According to ML-r2SCAN meta-GGA, LuOsH5 in Cmcm has a m$_{pol}$ (holes) of 2.19 mₑ.
According to ML-r2SCAN+rVV10, Ti$_9$Se$_2$(010) on a MnAs(10$\bar{1}$0) substrate has a contact potential of -0.93 eV.
According to ML-r2SCAN meta-GGA, MnCoB2 in Pmn21 has a maximum on-site magnetic moment of 2.26 Bohr magnetons.
According to ML-r2SCAN meta-GGA, Ta$_5$Ga$_2$Cu$_5$Rh$_6$ in #139 has an interband part of Im ε(ω) at a photon energy of 2 eV of 24.5.